Estimated by a model fitted to DFT

| compound | method | remark | W_sep [J/m^2] |
|---|---|---|---|
| film of ζ-Fe2N-type V2C(010) on hexagonal NiAs(10-10) | surrogate r²SCAN+rVV10 | - | 2.84 |
| Fm-3m YH2(111) on Pm-3m TiRe(111) | surrogate r²SCAN+rVV10 | - | 2.66 |
| film of rhombohedral HgIn(01-12) on rhombohedral KPrO2(10-14) | surrogate r²SCAN+rVV10 | this method failed a lab check: work of separation | 0.65 |
| Im-3m Fe(100) on Pm-3m Sr3SnO(110) | surrogate r²SCAN+rVV10 | - | 1.28 |
| film of tetragonal FeNi(101) on orthorhombic LiC(101) | surrogate r²SCAN+rVV10 | this method failed a lab check: work of separation | 1.88 |
| Fm-3m Cu(110) on P4/mbm V3B2(201) | surrogate r²SCAN+rVV10 | - | 3.8 |
| film of hexagonal NbSi2(10-10) on cubic MnS(100) | surrogate r²SCAN+rVV10 | this method failed a lab check: work of separation | 1.5 |
| film of hexagonal CrSb(10-10) on cubic NaCl(100) | surrogate r²SCAN+rVV10 | this method failed a lab check: work of separation | 0.21 |